# Estimates from a network trained on simulations for known or invented materials (not simulated directly)

Y2ZnS [Cmcm]; ML-r2SCAN+rVV10 (remark: without LO-TO splitting); ω_max(Γ) 284 cm-1
Sb4GeS8 [R3m]; ML-HSEsol (remark: without LO-TO splitting); ω_max(Γ) 369 cm-1
Mn9Zn4Pd3 [Fm-3m]; ML-r²SCAN (remark: without LO-TO splitting); ω_max(Γ) 248 cm-1
Sn3O5 [Cc]; ML-r²SCAN (remark: without LO-TO splitting); ω_max(Γ) 715 cm-1
AsOCl [P212121]; ML-r2SCAN0 (remark: without LO-TO splitting); ω_max(Γ) 783 cm-1
NiHgO2 [R-3m]; ML-r2SCANh (remark: without LO-TO splitting); ω_max(Γ) 650 cm-1
Rb2Te2O7 [P21/c]; ML-r²SCAN (remark: without LO-TO splitting); ω_max(Γ) 828 cm-1
Na2NbBiSe2S6 [I4]; ML-r2SCAN+rVV10 (remark: without LO-TO splitting); ω_max(Γ) 411 cm-1